Surrogate-model predictions

Calculations on a defect pair of lanthanum substituting for hafnium and beryllium substituting for hafnium in monoclinic hafnium(IV) oxide with ML-hybrid DFT (HSE06) yield an E_bind (isolated defects minus complex) for Be_Hf^{0} + La_Hf^{0} -> (Be_Hf–La_Hf)^{0} of 1.95 eV.
With ML-estimated hybrid DFT (HSE06), we obtain for a defect pair of a potassium interstitial defect and beryllium substituting for aluminum in wurtzite aluminium nitride (No. 186) an E_bind (isolated defects minus complex) for Be_Al^{0} + K_i^{+1} -> (Be_Al–K_i)^{+1} of 0.58 eV.
With estimated hybrid DFT (HSE06), we obtain for a defect pair of a silicon interstitial and substitutional phosphorus in diamond cubic elemental silicon (No. 227) an E_bind (isolated defects minus complex) for P_Si^{+1} + Si_i^{-1} + e⁻ -> (P_Si–Si_i)^{-1} of 1.51 eV.
Calculations on a defect pair of manganese substituting for aluminum and fluorine substituting for oxygen in alpha-aluminum(III) oxide with estimated hybrid DFT (HSE06) yield an E_bind (isolated defects minus complex) for F_O^{+1} + Mn_Al^{+2} -> (F_O–Mn_Al)^{+3} of -0.83 eV.